Properties predicted by machine learning.

U2NiSe6 (P321) by ML-r2SCAN+U → incompressibility K 54 GPa
Y2PdAuC (P4/mmm) by ML-r²SCAN → incompressibility K 114 GPa
TiS2O6 (P2_1/c) by ML-r²SCAN → incompressibility K 38 GPa
Zn6CdCa12 (Im-3) by ML-r²SCAN → incompressibility K 26 GPa
Tm2S2CN2 (P-3m1) by ML-r²SCAN → incompressibility K 82 GPa
Al3Zn2Hf (Cmmm) by ML-r²SCAN → incompressibility K 107 GPa
Y2LaPd2Al7 (R-3m) by ML-r²SCAN → incompressibility K 98 GPa
Mg3Th (Cmcm) by ML-r²SCAN → incompressibility K 45 GPa
Ba7GaAl6O18 (P3m1) by ML-r²SCAN → incompressibility K 93 GPa
PtIrRhNb (Pmmm) by ML-r²SCAN → incompressibility K 300 GPa
TiMn3C2 (P-3m1) by ML-r²SCAN → incompressibility K 176 GPa
Ag3Bi3SnS8 (Cmm2) by ML-r2SCAN+rVV10 → incompressibility K 48 GPa
Ca2Cu3 (Cmce) by ML-r²SCAN → incompressibility K 55 GPa
RhCoSrSi2 (I-4m2) by ML-r²SCAN → incompressibility K 81 GPa
RhGe2 (Cmce) by ML-r²SCAN → incompressibility K 144 GPa
ZrTeSe (R3m) by ML-r2SCAN+rVV10 → incompressibility K 24 GPa